Estimates for ideal, clean interfaces

1. DyH2 (111) on top of RbYS2 (10-14): estimated r²SCAN+rVV10 (remark: this method failed a lab check: work of separation) W_sep 0.62 J/m²
2. CaTi2O4 (001) on top of Ta3B2 (110): estimated r²SCAN+rVV10 W_sep 2.61 J/m²
3. BAs (110) on top of Bi2Al4O9 (100): estimated r²SCAN+rVV10 W_sep 0.48 J/m²
4. InGaN2 (100) [wurtzite (11-20)] on top of FeAs2 (010): estimated r²SCAN+rVV10 W_sep 1.67 J/m²
5. NiO (100) on top of Mg3NF3 (100): estimated r²SCAN+rVV10 W_sep 2.27 J/m²
6. YB2 (10-11) on top of LuMg (110): estimated r²SCAN+rVV10 W_sep 2.24 J/m²
7. InSe (0001) [P-6m2] on top of AlP (111)A: estimated r²SCAN+rVV10 W_sep 0.44 J/m²
8. R-3m NaN3(01-12) on P4/nmm LiOH(001): estimated r²SCAN+rVV10 W_sep 0.24 J/m²
9. Li (110) on top of Ga (100): estimated r²SCAN+rVV10 W_sep 1.85 J/m²
10. Fm-3m InTe(100) on I4/mmm Ca4P2O(001): estimated r²SCAN+rVV10 (remark: this method failed a lab check: work of separation) W_sep 0.89 J/m²
11. HfB2 (0001) on top of NiSi (001): estimated r²SCAN+rVV10 W_sep 4.43 J/m²
12. ThRh3 (110) on top of AgCoO2 (10-10): estimated r²SCAN+rVV10 (remark: this method failed a lab check: work of separation) W_sep 2.56 J/m²
13. Ce (111) on top of Ta2O5 (111): estimated r²SCAN+rVV10 (remark: this method failed a lab check: a work of adhesion's change between two substrates) W_sep 2.14 J/m²
14. hexagonal Co (10-10) on top of NiSi (001): estimated r²SCAN+rVV10 W_sep 3.5 J/m²
15. Nb3Si2 (110) on top of MoGe2 (001): estimated r²SCAN+rVV10 W_sep 4.34 J/m²
16. Ta (110) on top of Si-terminated V3Si (111): estimated r²SCAN+rVV10 (remark: this method has passed no lab check, and failed one on pairs that react) W_sep 4.66 J/m²
17. tetragonal MoO2 (001) on top of NiB (110): estimated r²SCAN+rVV10 W_sep 1.92 J/m²
18. VTc (111) on top of orthorhombic BiVO4 (010): estimated r²SCAN+rVV10 (remark: this method failed a lab check: work of separation) W_sep 2.26 J/m²
19. PbClF (001) on top of KMgF3 (100): estimated r²SCAN+rVV10 W_sep 0.45 J/m²
20. TaN (10-10) [P-6m2] on top of HfSi2 (021): estimated r²SCAN+rVV10 W_sep 1.85 J/m²
21. Al (100) on top of TiSb2 (110): estimated r²SCAN+rVV10 W_sep 1.79 J/m²
22. Amm2 KNbO3(100) on P-43m Cu3TaSe4(100): estimated r²SCAN+rVV10 W_sep 0.61 J/m²
23. Mo3B2 (110) on top of cubic CuI (110): estimated r²SCAN+rVV10 (remark: this method failed a lab check: work of separation) W_sep 1.83 J/m²
24. rhombohedral InSe (0001) on top of LaCrO3 (110): estimated r²SCAN+rVV10 W_sep 0.36 J/m²